| Compound | Symmetry | System | Theory | Remark | Result |
|---|---|---|---|---|---|
| Ca₂₆Ag₆Sn₆Pd₃ | P3m1 | - | ML-r²SCAN | - | compression modulus 34.3 GPa |
| SrSiO₃ (101̄) (C2/c)/GeSe (100) (Pnma) interface | - | - | ML-r²SCAN+rVV10 with HSE06 band edges | - | barrier height for holes going from the film to the substrate -3.71 eV |
| Zr2Ni on In2AsP(001) | - | - | ML-r²SCAN with HSE06 band edges | this method failed a lab check | Schottky barrier height for electrons -0.09 eV |
| La₇C₂N₆ | P4₃32 | (100) face | ML-GGA-PBEsol | - | surface energy per unit area 0.71 J/m2 |
| a-SiTiO₄/Si interface | - | - | ML-r²SCAN with hybrid band edges | a learned potential made the glass; this method failed a lab check | conduction-edge offset (insulator relative to the semiconductor) 0.88 eV |
| BeInSiN₃ | P2₁ | - | ML-r²SCAN | - | CBM effective mass 0.34 m₀ |
| a-Hf₀.₆₂La₀.₁₉Ga₀.₁₉O₁.₁N₀.₄₇ | - | - | ML-r²SCAN+rVV10 | a learned potential made the glass | formation energy per atom (E_form) -2.85 eV per atom |
| VMoN₂ | P6₃/mmc | - | ML-GGA-PBEsol | - | electrical resistivity at 300 K 18.0 uOhm cm |
| Ba11Al2In2Sb2Te6Se8 | Fmm2 | - | ML-r²SCAN and r²SCAN+rVV10 | - | static ε_r 13.8 |
| BaMgZnP₂ | Pnma | K_{Ba} center, in the growth limit that most favours this defect | ML-r²SCAN+rVV10 with HSE06 band edges | further charges may be stable | formation energy ΔE_f with the Fermi level at the center of the bandgap 0.00 eV |
| Nb3Sn | P63/mmc | (30-31) surface | ML-r²SCAN | - | work function 4.11 eV |
| KO (110) (Cmce)/CaS (100) (Fm3̄m) interface | - | - | ML-r²SCAN+rVV10 with HSE06 band edges | - | barrier height for holes going from the film to the substrate -0.25 eV |
| HfSiS (001) (P4/nmm)/B₆As (011̄2) (R3̄m) stack | - | - | ML-r²SCAN+rVV10 with HSE06 band edges | this method failed a lab check | Schottky barrier height for electrons 1.18 eV |
| BL ZnCl₂O₄ | - | - | ML-r²SCAN+rVV10 | this method failed a lab check | interfacial work of separation 0.359 J/m2 |
| In9Ag3Se10S5 | P21/m | (10-1) surface | ML-r²SCAN+rVV10 | - | surface energy per unit area 0.46 J/m2 |
| In₀.₄₃₇₅Ga₀.₅₆₂₅As₀.₁₈₇₅P₀.₈₁₂₅/In₀.₃₇₅Ga₀.₆₂₅P heterojunction on GaAs(001) | - | - | ML-HSE06+SOC | this method failed a lab check | barrier height for electrons going from the first layer to the second layer 0.13 eV |
| MgHgSi2N4 | I-4 | Al on Mg's site | ML-r²SCAN with HSE06 band edges | further charges may be stable | transition level ε(+/0) measured from the VBM 3.05 eV |
| HfZrPdAg | P4mm | - | ML-r²SCAN | - | compression modulus 134 GPa |
| Li₃Y(BO₃)₂ | P2₁/c | - | ML-GGA-PBEsol | - | predicted E_gap 4.99 eV |
| amorphous SiO2/HfO2 with an oxide layer of 75% V and 25% B | - | - | ML-r²SCAN | a learned potential made the glass; this method failed a lab check; the HfO2 is largely crystalline | V_t shift -0.206 V |
| a-Ga₂O₃–SiO₂–GeO₂ (70.9 mol% Ga₂O₃, 15.4 mol% SiO₂, 13.7 mol% GeO₂) | - | - | ML-r²SCAN+rVV10 | a learned potential made the glass | Young's modulus 105 GPa |
| BaCd₆Ga₄ | P6̄m2 | - | ML-r²SCAN | - | shear modulus G 21.6 GPa |
| TaWAl₃Si | C222₁ | (100) face | ML-r²SCAN | - | work function 4.28 eV |
| Cu₃Ga gate on a-ZrO₂, interfacial oxygen 2 nm⁻² | - | - | ML-r²SCAN | a learned potential made the glass; this method failed a lab check | effective workfunction Φ_eff 4.47 eV |